Predictions of a model fitted to DFT for real and hypothetical materials (not simulated directly).

When C2H9NO6P2 (space group P-1, No. 2) is calculated with ML-r2SCAN+rVV10 shifted to the HSE06 gap, the onset of direct absorption at 1 per μm is 8.26 eV.

We ran ML-r2SCAN+rVV10 shifted to the HSE06 gap on Cl2PoSr2 (space group P-3m1, No. 164) and found that its onset of direct absorption at 1 per μm is 3.40 eV.

We ran ML-r2SCAN+rVV10 shifted to the HSE06 gap on Br6LiMg2Tl (space group R3, No. 146) and found that its onset of direct absorption at 1 per μm is 4.70 eV.

When CdP4Se6 (space group P2_1/c, No. 14) is calculated with ML-r2SCAN+rVV10 shifted to the HSE06 gap, the onset of direct absorption at 1 per μm is 2.55 eV.

We ran ML-r2SCAN shifted to the HSE06 gap on Cl6Cs4Sr (space group Cmcm, No. 63) and found that its onset of direct absorption at 1 per μm is 6.36 eV.

When K2LiSb (space group Cmcm, No. 63) is calculated with ML-r2SCAN+rVV10 shifted to the HSE06 gap, the onset of direct absorption at 1 per μm is 1.82 eV.

When Cl6K2LaRb (space group R3, No. 146) is calculated with ML-r2SCAN shifted to the HSE06 gap+SOC, the onset of direct absorption at 1 per μm is 6.38 eV.

We ran ML-r2SCAN shifted to the HSE06 gap on CsMnNdS3 (space group Cmcm, No. 63) and found that its onset of direct absorption at 1 per μm is 3.32 eV.

When Ag2B2PTe3 (space group C2, No. 5) is calculated with ML-r2SCAN shifted to the HSE06 gap, the onset of direct absorption at 1 per μm is 1.26 eV.

When CoO2Rb5Te (space group P4/mmm, No. 123) is calculated with ML-r2SCAN+rVV10 shifted to the HSE06 gap, the onset of direct absorption at 1 per μm is 2.18 eV.

We ran ML-r2SCAN shifted to the HSE06 gap on BaCd2K2O4 (space group C2/m, No. 12) and found that its onset of direct absorption at 1 per μm is 2.81 eV.

When Cr3Mn3O16Te2 (space group P1, No. 1) is calculated with ML-r2SCAN+U shifted to the HSE06 gap, the onset of direct absorption at 1 per μm is 1.96 eV.

We ran ML-r2SCAN shifted to the HSE06 gap+SOC on BiSF (space group Pnma) and found that its onset of direct absorption at 1 per μm is 2.22 eV.

When Ba2Ni11O13 (space group Immm, No. 71) is calculated with ML-r2SCAN+U shifted to the HSE06 gap, the onset of direct absorption at 1 per μm is 3.94 eV.

When FrGaH3 (space group C2/m) is calculated with ML-r2SCAN shifted to the HSE06 gap, the onset of direct absorption at 1 per μm is 4.05 eV.

When BrCrHoO4 (space group P-1, No. 2) is calculated with ML-r2SCAN+U shifted to the HSE06 gap, the onset of direct absorption at 1 per μm is 2.50 eV.